Surrogate-model predictions for possibly hypothetical materials (not calculations).

With ML-r2SCAN, we obtain for Cs2PdF4 (P4/mmm, No. 123) a hole effective mass along c of 10.3 m0.
With ML-r2SCAN+rVV10, we obtain for Rb2CaIn2SnSe7 (P1, No. 1) a hole effective mass along c of 2.74 m0.
With ML-r2SCAN, we obtain for NaLaO(PO4) (C2/c, No. 15) a hole effective mass along c of 0.76 m0.
Calculations on MgSi(PO4)2 (R-3m, No. 166) with ML-r2SCAN yield a hole effective mass along c of 3.7 m0.